ML estimates for possibly hypothetical materials (not simulated directly):

Crystal & Symmetry & Case & Theory & Remark & Result \\
\hline
film of niobium diarsenide (20-1) on beryllium sulfide (110) & - & - & ML-r²SCAN+rVV10 with HSE06 band edges & this method failed a lab check & n-type barrier height 1.82 eV \\
bismuth oxyiodide (001)/calcium fluoride (111) & - & - & ML-r²SCAN+rVV10 with HSE06 band edges & - & valence band offset E$_{v}$(BiOI) − E$_{v}$(CaF$_{2}$) 2.70 eV \\
Nb$_{2}$FeMn$_{3}$ & P6$_{3}$/mmc & (10-10) facet & ML-RPBE & - & E$_{ads}$(O) from RPBE -2.28 eV \\
amorphous Sn54Zn30In16 oxide & - & - & ML-r²SCAN+rVV10 & a learned potential made the glass & elastic modulus 118 GPa \\